compound	symmetry	method	effective mass of holes [m0]
rubidium lithium indium fluoride RbLiInF$_{5}$	C2/c	ML-r2SCAN	13